Estimated by a model fitted to DFT

Immm V3B4(001) on P63/mmc TiSe(10-10) by ML-r²SCAN+rVV10 -> interface separation energy 2.8 J/m²
Im-3m Fe(110) on R-3m TlSbTe2(0001) by ML-r²SCAN+rVV10 (remark: this method failed a lab check: work of separation) -> interface separation energy 0.7 J/m²
Im-3m Na(100) on I41/amd ThCl4(001) by ML-r²SCAN+rVV10 (remark: this method failed a lab check: work of separation) -> interface separation energy 0.5 J/m²
Hf5Ge3 (10-11) on top of NiAl (110) by ML-r²SCAN+rVV10 -> interface separation energy 3 J/m²
P-4m2 Si3Ge(112) [diamond structure (110)] on F-43m ErNiSb(110) by ML-r²SCAN+rVV10 -> interface separation energy 2.2 J/m²
Nb5Se4 (100) on top of MoGe2 (001) by ML-r²SCAN+rVV10 -> interface separation energy 1.8 J/m²
Ni2Ge (100) on top of LiPb (10-11) by ML-r²SCAN+rVV10 -> interface separation energy 1.8 J/m²
Ti (0001)/PdSi (011) interface by ML-r²SCAN+rVV10 (remark: this method has passed no lab check, and failed one on pairs that react) -> work of interfacial separation per unit area 4 J/m²
Fe (110) on top of NdB6 (111) by ML-r²SCAN+rVV10 -> interface separation energy 3 J/m²
I41/amd Mo2N(001) on Fm-3m InTe(110) by ML-r²SCAN+rVV10 -> interface separation energy 2 J/m²
I4/m Zr5Te4(100) on I4/mmm TiAl3(001) by ML-r²SCAN+rVV10 -> interface separation energy 1.3 J/m²
R-3m SrSn2As2(0001) on Pm-3n Nb3Te(111) by ML-r²SCAN+rVV10 -> interface separation energy 2.1 J/m²